Estimated by a model fitted to DFT

{"compound": "hafnium oxide (HfO2)", "space_group": "Pca21", "system": "pair made of a lutetium-on-hafnium substitution and a lanthanum-on-hafnium substitution", "method": "estimated DFT-HSE06", "pair binding energy (positive if bound) for (La_Hf–Lu_Hf)^{×} from La_Hf^{•} + Lu_Hf′ [eV]": 0.71}